| compound | symmetry | functional | result |
|---|---|---|---|
| NbO$_{2}$Br | Cmcm | ML-HSE06 | predicted least direct gap with spin-orbit coupling 2.24 eV |
| Zn$_{3}$Rh$_{3}$Sb | R$\bar{3}$m | ML-r2SCAN | interband ε2 (1 eV) 30.6 |
| PuInSnO$_{6}$ | P$\bar{3}$1c | ML-r2SCAN+U | formation energy with spin-orbit coupling -2.28 eV/atom |
| GaCsRb$_{2}$P$_{2}$ | C2/c | ML-r2SCAN+rVV10 shifted to the HSE06 gap | predicted onset above band gap 0.286 eV |